Surrogate-model predictions for materials that may not exist.

Task: estimate the ML-r²SCAN+rVV10 with HSE06 band edges result for Ir(001) on Ga2O3(100) (β-gallia structure).
Answer: n-type Schottky barrier 0.8 eV